{"formula": "amorphous SiO2/HfO2 interface modified by an oxide layer of 75 at.% Pm and 25 at.% Ti on a cation basis", "xc": "ML-r2SCAN", "remark": "a learned potential made the glass; this method failed a lab check; the HfO2 is largely crystalline", "V_th shift [V]": -0.41}
{"formula": "V3ZrGe4", "sg": "P4/mmm", "xc": "ML-r2SCAN", "shear modulus G [GPa]": 86}
{"formula": "YMg3As3", "sg": "R-3", "case": "H_i center", "xc": "an ML model of the study of a defect (r2SCAN+rVV10, against HSE06's band edges)", "remark": "further charges may be stable", "ΔH_f of the defect at E_F = E_VBM + E_g/2 in its most favorable growth limit [eV]": 1.4}
{"formula": "GaP(100) covered by IrSn2", "xc": "ML-r2SCAN", "interface energy [J/m^2]": 1.0}
{"formula": "YScHgTl", "sg": "F-43m", "case": "neutral Sc vacancy, Sc-rich", "xc": "ML-r2SCAN", "formation energy [eV]": 0.9}
{"formula": "glassy germanium-arsenic-selenium-sulfur (22 at.% Ge, 9 at.% As, 39 at.% Se and 30 at.% S)", "xc": "ML-r2SCAN+rVV10", "remark": "a learned potential made the glass", "energy of formation ΔE_f [eV per atom]": -0.2}
{"formula": "Sr2PdZrOV", "sg": "P4/nmm", "case": "(110) slab", "xc": "ML-r2SCAN+rVV10", "surface formation energy [J/m^2]": 1.0}
{"formula": "BiSF", "sg": "P4/nmm", "xc": "ML-r2SCAN", "hole effective mass [m_e]": 0.7}